# Machine-learning estimates for known or invented materials (not simulated directly)

ML-HSE06 run on barium tungstate in I41/a, No. 88, I incorporated on the O sublattice (remark: further charges may be stable) finished: E(−/0) - E_VBM = 5.11 eV
ML-HSE06 run on Zn3BeO4 in Pmn21, Sb on O's site (remark: further charges may be stable) finished: E(−/0) - E_VBM = 2.73 eV
ML-HSE06 run on YSc2In3Se6 in C2/m, No. 12, H interstitial (remark: further charges may be stable) finished: E(−/0) - E_VBM = 0.00 eV
ML-HSE06 run on Nb2SiSe4 in P21/c, Sb on Se's site (remark: further charges may be stable) finished: E(−/0) - E_VBM = 0.15 eV
ML-HSE06 run on In7GaO12 in C2/c, No. 15, N incorporated on the O sublattice (remark: further charges may be stable) finished: E(−/0) - E_VBM = 1.80 eV
ML-HSE06 run on aluminum sulfide in Cc, No. 9, Cl incorporated on the S sublattice (remark: further charges may be stable) finished: E(−/0) - E_VBM = 3.10 eV
ML-HSE06 run on La2CdO2Se2 in P42/nmc, Se vacancy (remark: further charges may be stable) finished: E(−/0) - E_VBM = 2.83 eV
ML-r2SCAN with HSE06 band edges run on silver sulfite in P21/c, No. 14, N incorporated on the O sublattice (remark: further charges may be stable) finished: E(−/0) - E_VBM = 1.12 eV